{"formula": "HfVZn2", "sg": "P4/nmm", "xc": "ML-DFT-r2SCAN", "ρ(300 K) [micro-ohm cm]": 34.3}
{"formula": "Co4Ni7Pt", "sg": "P-1", "xc": "ML-DFT-r2SCAN", "ρ(300 K) [micro-ohm cm]": 4.07}
{"formula": "SrMg2H3N18", "sg": "P-3m1", "xc": "ML-DFT-r2SCAN", "ρ(300 K) [micro-ohm cm]": 71}
{"formula": "Zr5PtPb2", "sg": "I4/mcm", "xc": "ML-DFT-PBEsol", "ρ(300 K) [micro-ohm cm]": 124}
{"formula": "BaNb7O9", "sg": "P4/mmm", "xc": "ML-DFT-r2SCAN", "ρ(300 K) [micro-ohm cm]": 34.8}
{"formula": "Ta4Nb2W3", "sg": "P-3m1", "xc": "ML-DFT-r2SCAN", "ρ(300 K) [micro-ohm cm]": 12.1}
{"formula": "MgZr6In", "sg": "P4/mmm", "xc": "ML-DFT-r2SCAN", "ρ(300 K) [micro-ohm cm]": 67}
{"formula": "CrAu3", "sg": "Pm-3m", "xc": "ML-DFT-PBEsol", "ρ(300 K) [micro-ohm cm]": 11.6}